Neural-network predictions for possibly hypothetical materials (not first-principles results)

[ML-r2SCAN] Lu3Ta on amorphous HfO2 with 2 O/nm² between them (remark: a learned potential made the glass): unrelaxed work of separation = 4.18 J/m²
[ML-r²SCAN+rVV10] AsOF in Pnma, (001) surface plane, from the bulk band edges: ionization potential = 6.58 eV
[ML-r2SCAN] Y2Rh2Ir3N4 in Fmmm: Drude plasma frequency = 3.66 eV
[ML-r²SCAN+D3] Se0.39Te0.32Si0.14Ga0.08Ge0.07 glass (remark: a learned potential made the glass): energy of formation (E_form) = -0.21 eV/atom
[ML-r2SCAN] BeZn2N2 in P-3m1, Be_Zn + Zn_Be antisite pair, charge: 0: antisite pair formation energy (nearby sites) = 0.27 eV
[ML-HSE06] Na2Pb2O3 in I213: electronic contribution to the dielectric constant = 4.90
[ML-r2SCAN] CoPd4Pb4Te in Cmcm: bulk modulus B = 78 GPa
[ML-r²SCAN+rVV10 with HSE06 band edges] HoInSe3 in C2/m, In_i center, in the growth limit that most favours this defect (remark: further charges may be stable): midgap formation energy = 0.36 eV
[ML-HSE06] Zr8S3N2 in C2/m: estimated Eg = 0.00 eV
[ML-r²SCAN+rVV10] double-layer TaRuS4 (remark: this method failed a lab check): interfacial work of separation = 0.364 J/m²
[ML-r2SCAN] Cd4GeS6 in Cc: effective mass of holes = 1.34 m_0
[ML-r2SCAN] ordered Ba0.8125Sr0.1875 in Amm2, (111) surface plane: surface energy γ = 0.31 J/m²
[ML-r²SCAN+rVV10] Cs2NbI4F2 in I4/mmm: estimated Eg = 1.22 eV
[ML-r2SCAN] KCa2In4Ga2Cu2 in P4mm: bulk modulus B = 42.8 GPa
[ML-r²SCAN+rVV10] SrCuF6 in P-1: estimated Eg = 0.39 eV
[ML-r2SCAN] a-SiO2/a-HfO2 interface with Gd–Sm oxide interlayer (cation ratio 50:50) (remark: a learned potential made the glass; this method failed a lab check; the HfO2 is largely crystalline): threshold voltage shift ΔVth = -0.475 V
[ML-r2SCAN] SrZn4Si2 in Cmmm: Drude plasma frequency = 5.51 eV
[ML-HSE06] La7BTe3N6 in P1: formation enthalpy = -1.62 eV/atom
[an ML model of the study of a defect (r²SCAN, against HSE06's band edges)] Ba3Y2S6 in I4/mmm, Li_i center (remark: further charges may be stable): ΔEf of the defect at midgap under optimal growth conditions for its formation = -0.81 eV
[ML-r²SCAN+rVV10] Sr2CaP4 in C2 (remark: without LO-TO splitting): ω_max(Γ) = 432 cm^-1
[ML-HSE06] NiPuO4 in Pbcm: estimated Eg = 2.01 eV
[ML-HSE06] Y0.49Ga0.39Ti0.12Ox glass (remark: a learned potential made the glass): estimated band gap including tail states = 4.63 eV
[an ML model of a learned potential] Sc0.43Si0.4La0.17Ox glass: density = 3.77 g/cm^3
[ML-r2SCAN] La3SiN4H in Pnma: effective mass of holes = 1.53 m_0
[ML-r²SCAN with hybrid band edges] amorphous Hf0.9Sc0.1O1.95 on monolayer WSe2 (remark: a learned potential made the glass; this method failed a lab check): electron barrier height = 1.58 eV
[ML-r2SCAN] Rh2PtGa3 in Pnma, (111) surface plane: surface energy γ = 1.50 J/m²
[ML-r2SCAN] LaPd2 in Cmme: formation enthalpy = -0.80 eV/atom
[ML-HSE06] CaHf2MgO6 in C2/m: electronic contribution to the dielectric constant = 3.37
[ML-r²SCAN+rVV10] scandium arsenide (100) [Fm-3m]/lithium oxide (111) [Fm-3m] interface (remark: this method failed a lab check): separation work = 0.49 J/m²
[ML-r2SCAN] Ca8CuSnPd in Pm-3: Drude plasma frequency = 1.98 eV
[ML-r2SCAN] ScHf2Ni4Si4 in Imma: G = 111 GPa
[ML-r2SCAN] Pd2Ge/silicon(111) Schottky contact: specific interfacial energy = 0.30 J/m²